# Approximate values from a learned model for materials that may not exist (not first-principles results)

When BiCoTeO6 [P4_2nm, No. 102] is calculated with ML-r²SCAN + spin-orbit coupling, the r2SCAN gap with the coupling is 1.2 eV.

When Hf7TeO16 [Pc, No. 7] is calculated with ML-r²SCAN + spin-orbit coupling, the r2SCAN gap with the coupling is 3.4 eV.

We ran ML-r²SCAN + spin-orbit coupling on UO8As2 [C2/m, No. 12] and found that its r2SCAN gap with the coupling is 2.1 eV.

We ran ML-r²SCAN + spin-orbit coupling on InSrNaF6 [Pna2_1, No. 33] and found that its r2SCAN gap with the coupling is 6.2 eV.

We ran ML-r²SCAN + spin-orbit coupling on BeCa3Li2Si2N6 [C2/m, No. 12] and found that its r2SCAN gap with the coupling is 3.2 eV.

When NaCaTa2S4 [P-3m1] is calculated with ML-r²SCAN + spin-orbit coupling, the r2SCAN gap with the coupling is 0.4 eV.

When Ag2K3CsAs2 [Pm, No. 6] is calculated with ML-r²SCAN + spin-orbit coupling, the r2SCAN gap with the coupling is 1.3 eV.

When Zn3NP [P2_1/m, No. 11] is calculated with ML-r²SCAN + spin-orbit coupling, the r2SCAN gap with the coupling is 0.3 eV.

When In2GeSe6 [C2/c, No. 15] is calculated with ML-r²SCAN + spin-orbit coupling, the r2SCAN gap with the coupling is 1.4 eV.

When HgSr2Sb2 [Pm-3, No. 200] is calculated with ML-r²SCAN + spin-orbit coupling, the r2SCAN gap with the coupling is 0.2 eV.

When ZrThSrNa2N4 [C2/c, No. 15] is calculated with ML-r²SCAN + spin-orbit coupling, the r2SCAN gap with the coupling is 1.5 eV.

When CuRb2Br7 [I4/mmm, No. 139] is calculated with ML-r²SCAN + spin-orbit coupling, the r2SCAN gap with the coupling is 0.6 eV.

We ran ML-r²SCAN + spin-orbit coupling on Na2Ca3MgSi2N6 [C2/m] and found that its r2SCAN gap with the coupling is 2.9 eV.

When WLu2O6 [P2/c, No. 13] is calculated with ML-r²SCAN + spin-orbit coupling, the r2SCAN gap with the coupling is 3.5 eV.

When ZrSeSF2 [P-1, No. 2] is calculated with ML-r²SCAN + spin-orbit coupling, the r2SCAN gap with the coupling is 1.1 eV.

We ran ML-r²SCAN + spin-orbit coupling on NbWAgO6 [P-31c, No. 163] and found that its r2SCAN gap with the coupling is 1.7 eV.